- SrCoGe₂S₆ (C2/c): ML-r²SCAN+U and HSE06 IIR of the strongest band 521 km/mol
- BiTiGe₂O₈ (I-4m2): ML-r²SCAN reflectance dip wavelength 490 nm
- YSrAg₆ (C2/m): ML-r²SCAN percentage of solar radiation absorbed by an opaque slab 33.2 %
- AlSbAs₂SO₁₂ (Pnma): ML-r²SCAN phonon free energy Fph(298 K) 67 meV per atom